(101) Ca3Ru2Cu surface (Pnma, No. 62) by ML-RPBE => adsorption energy of N by RPBE -0.7 eV
(111) Mn4Zn2O surface (Fd-3m, No. 227) by an ML model of the study of adsorption in HSE06+D4 (starting from r2SCAN's structures) => adsorption energy of S by HSE06+D4 -2.6 eV